Estimated by a model fitted to DFT

Within estimated r²SCAN+rVV10, ScAlN2(100) [wurtzite (11-20)] on an YNiSb(110) substrate is found to have a work of interfacial separation of 1.75 J/m^2.
Al(100) on a PtGe2(101) substrate was studied in estimated r²SCAN+rVV10, where its work of interfacial separation equals 2.27 J/m^2.
Within estimated r²SCAN+rVV10, Cu3Al(001) on a HfB2(0001) substrate is found to have a work of interfacial separation of 4.35 J/m^2.
V2MoO8(010) on a rhombohedral Al2O3(01-12) substrate was studied in estimated r²SCAN+rVV10, where its work of interfacial separation equals 1.11 J/m^2.
TlF3(101) on a Si(111) substrate was studied in estimated r²SCAN+rVV10, where its work of interfacial separation equals 3.63 J/m^2.
TaRu(101) on a RuB2(100) substrate was studied in estimated r²SCAN+rVV10, where its work of interfacial separation equals 5.06 J/m^2.
Within estimated r²SCAN+rVV10, Y3Ge5(001) on a WN(0001) substrate is found to have a work of interfacial separation of 3.76 J/m^2.
Rh2P(111) on a ScPt(110) substrate was studied in estimated r²SCAN+rVV10, where its work of interfacial separation equals 2.9 J/m^2.
Within estimated r²SCAN+rVV10, Zr3Te(110) on a PaIr3(110) substrate is found to have a work of interfacial separation of 5.96 J/m^2.
Within estimated r²SCAN+rVV10, Cmcm YSi(001) on Pm-3m VTc(111) is found to have a work of interfacial separation of 3.34 J/m^2.
Within estimated r²SCAN+rVV10, Fm-3m Ag(111) on P-3m1 SiTe2(10-10) is found to have a work of interfacial separation of 0.91 J/m^2.
PrNbO4(22-1) on a Ge(110) substrate was studied in estimated r²SCAN+rVV10, where its work of interfacial separation equals 1 J/m^2.
Within estimated r²SCAN+rVV10, Pm-3m Ca3SnO(110) on R-3m NaInSe2(10-14) is found to have a work of interfacial separation of 1.07 J/m^2.
the Fe2P-type Pd2Si(10−11)–Mg(0001) interface was studied in estimated r²SCAN+rVV10 (remark: this method has passed no lab check, and failed one on pairs that react), where its work of separation (WoS) equals 2.37 J/m^2.
CaO(100) on a KF(100) substrate was studied in estimated r²SCAN+rVV10, where its work of interfacial separation equals 0.32 J/m^2.
Pb(111) on a ScGe2(010) substrate was studied in estimated r²SCAN+rVV10, where its work of interfacial separation equals 1.35 J/m^2.
Within estimated r²SCAN+rVV10, V(110) on SiO2(0001) (quartz structure) (remark: this method failed a lab check: a work of adhesion's change between two substrates) is found to have a work of separation (WoS) of 0.31 J/m^2.
CuAl2(101) on a Ca3BiN(100) substrate was studied in estimated r²SCAN+rVV10 (remark: this method failed a lab check: work of separation), where its work of interfacial separation equals 1.7 J/m^2.
SrRuO3(100) on a Ca(110) substrate was studied in estimated r²SCAN+rVV10, where its work of interfacial separation equals 3.64 J/m^2.
I4/mmm ZrH2(101) on Fd-3m YNi2(110) was studied in estimated r²SCAN+rVV10, where its work of interfacial separation equals 2.72 J/m^2.
Dy(0001) on a NdPt2(110) substrate was studied in estimated r²SCAN+rVV10, where its work of interfacial separation equals 3.45 J/m^2.
4H SiC(11-20) on a triclinic HfZrO4(001) [baddeleyite (001)] substrate was studied in estimated r²SCAN+rVV10, where its work of interfacial separation equals 3.71 J/m^2.
Gd2BiO2(001) on an YScO3(100) substrate was studied in estimated r²SCAN+rVV10 (remark: this method failed a lab check: work of separation), where its work of interfacial separation equals 1.89 J/m^2.
Within estimated r²SCAN+rVV10, Fm-3m SrO(100) on R-3m Bi2Te2Se(0001) is found to have a work of interfacial separation of 0.36 J/m^2.